Machine-learning estimates, not calculations

Within surrogate r2SCAN+rVV10, a Pm-3m YZn(100)/P63/mmc Ta3AlC2(0001) junction is found to have a work of separation of 3.67 J m⁻².
Within surrogate r2SCAN+rVV10, Pm-3m TaIr3(100) on Fd-3m LuRh2(100) is found to have a work of separation of 5.21 J m⁻².
Within surrogate r2SCAN+rVV10, a P63/mmc Ta4AlC3(0001)/F-43m ZrCoBi(110) junction (remark: this method failed a lab check: work of separation) is found to have a work of separation of 3.47 J m⁻².
a Fm-3m Pt(111)/Fddd RuGa2(001) junction was studied in surrogate r2SCAN+rVV10 (remark: this method failed a lab check: work of separation), where its work of separation equals 4.25 J m⁻².
Within surrogate r2SCAN+rVV10, a P63/mmc Ti3AlC2(0001)/Fm-3m Pt(110) junction is found to have a work of separation of 5.83 J m⁻².
Within surrogate r2SCAN+rVV10, a Fm-3m NdSe(100)/R-3m Y2C(10-14) junction is found to have a work of separation of 1.12 J m⁻².
a P63/mmc Ta3AlC2(0001)/R-3m PtCoO2(0001) junction was studied in surrogate r2SCAN+rVV10, where its work of separation equals 7.46 J m⁻².
a P6/mmm YSi2(11-20)/Pm-3m Ni3Ge(110) junction was studied in surrogate r2SCAN+rVV10, where its work of separation equals 3.69 J m⁻².
a R-3m KNdS2(10-11)/P63/mmc GaSe(0001) junction was studied in surrogate r2SCAN+rVV10, where its work of separation equals 0.18 J m⁻².
Within surrogate r2SCAN+rVV10, a P63/mmc CuS(0001)/I4/mmm OsAl2(001) junction (remark: this method failed a lab check: work of separation) is found to have a work of separation of 2.53 J m⁻².
an Ibam V6Si5(010)/P213 RuGe(100) junction was studied in surrogate r2SCAN+rVV10 (remark: this method failed a lab check: work of separation), where its work of separation equals 3.47 J m⁻².
a Fd-3m LuIr2(110)/Pm-3n Nb3Te(110) junction was studied in surrogate r2SCAN+rVV10, where its work of separation equals 6.77 J m⁻².
Within surrogate r2SCAN+rVV10, a Cmcm YGe(010)/P-3m1 ZrSe2(0001) junction (remark: this method failed a lab check: work of separation) is found to have a work of separation of 1.46 J m⁻².
a P63/mmc Sr(10-10)/Pm-3m TiRu(100) junction was studied in surrogate r2SCAN+rVV10, where its work of separation equals 2.2 J m⁻².
a P63/mmc Tl(10-11)/P63/mmc Ti(0001) junction was studied in surrogate r2SCAN+rVV10, where its work of separation equals 2.17 J m⁻².
Pm-3m TbMg(100) on P4/mmm MnPt(110) was studied in surrogate r2SCAN+rVV10, where its work of separation equals 3.4 J m⁻².